Approximate values: calculated results with some random noise added.

Within the approximate PBE0 approximation, the charge-state transition level (1+/0) referenced to the VBM for the Ag_Zn-Hᵢ complex in B4 ZnO takes the value about 1.36 eV.
The entry for In2Se3-oct on MoS2 records the approximate r²SCAN+rVV10 with HSE06 band edges conduction band offset E_c(In₂Se₃-oct) − E_c(MoS₂) as about -0.9 eV.
Q: What is the approximate DFT-r2SCAN rigid work of separation for HfO₂ with a crystalline Mo₃WN₄ metal gate (remark: a learned potential made the glass)? A: about 2.58 J m⁻².
Question: For Sc on Hf's site next to Sr on Hf's site in monoclinic HfO2 (P21/c) (remark: the host may rearrange around Sc_Hf–Sr_Hf(0); the host may rearrange around Sc_Hf–Sr_Hf(-1)), what is the charge-state transition level (0/1-) referenced to the VBM in approximate PBE0? Answer: 1.54 eV.
Question: For the C_Ge-Liᵢ complex in Ge-I, what is the binding energy E_b (positive means attraction) for neutral pair from neutral constituents in approximate DFT-HSE06? Answer: about 0.01 eV.
